Estimates, from a fitted model

For each compound: ML-estimated static dielectric constant; ML-estimated forbidden gap [electronvolts]
Ca1 O6 Sr1 Zr2: 33.3 5.47
Na1 S4 Tl4 Y1: 32.5 1.82
Ca3 Co1 Nb2 S9: 16.7 1.25
CrH2O4 (C2/m): 6.0 2.52
BiOBr0.48I0.52: 38.4 1.84
Sr0.9Eu0.1TiO3: 311 3.10
K1 Mg1 O4 P1: 6.5 7.43
K0.94Li1.06MoO4: 5.9 4.43
Mn1 O1 P1 Y1: 16.9 0.88
cubic Sr2GdNb0.6Ta0.4Ce0.018O6.036 (Fm-3m, no. 225): 33.6 4.14
Ag1 B1 C1: 12.0 1.41
Cd1 O4 P1 Rb1: 8.1 4.84
orthorhombic Ca1 O5 Zr2 (Cmcm, no. 63): 17.7 5.21
AgTiBO4: 19.7 2.76
monoclinic Dy2 O28 Pt2 W7 (C2/c, no. 15): 12.7 2.39
Ba2TbPr0.018Ta0.5Nb0.5O6.04: 37.6 3.81